tetragonal CaSrSn$_{2}$Te$_{4}$ (P4mm, No. 99) by ML-DFT (r2SCAN) -> electronic permittivity by r2SCAN 19